Learned estimates of DFT results (not simulated directly):

ML-r²SCAN run on Ca4PdO6 (R-3c, No. 167) finished: Young's modulus = 153 GPa